Output of a DFT surrogate for known or invented materials (not calculations)

According to ML-r2SCAN shifted to the HSE06 gap, NaHgHfSe3 (P21/m) has an onset of direct absorption at 10 per μm of 2.1 eV. According to ML-r2SCAN shifted to the HSE06 gap, LuCd2SbO6 (R3) has an onset of direct absorption at 10 per μm of 4.7 eV. According to ML-r2SCAN+rVV10 shifted to the HSE06 gap, GeNbF7 (P21/m) has an onset of direct absorption at 10 per μm of 5.3 eV. At the ML-r2SCAN+U shifted to the HSE06 gap level, Sr2Mo3O8 (P-1) shows an onset of direct absorption at 10 per μm of 2.5 eV. According to ML-r2SCAN+rVV10 shifted to the HSE06 gap, C11H16N2Ir4Cr (P2_1) has an onset of direct absorption at 10 per μm of 2.1 eV. At the ML-r2SCAN shifted to the HSE06 gap level, Cu9O2(PO4)4(OH)2 (P-1) shows an onset of direct absorption at 10 per μm of 3.8 eV. At the ML-r2SCAN shifted to the HSE06 gap level, La2Mn3O9 (Imm2) shows an onset of direct absorption at 10 per μm of 2.9 eV. According to ML-r2SCAN shifted to the HSE06 gap, Na3GaH6 (Pnma) has an onset of direct absorption at 10 per μm of 5.5 eV.